A fitted model's guesses for possibly hypothetical materials

Calculations on SrSi/InAlP2(110) with ML-r2SCAN yield an interfacial energy γ of -0.4 J/m².
Calculations on the (31-1) surface of Bi3Se4Br in C2/m with ML-r2SCAN yield an ionization potential (IP) of 5.7 eV.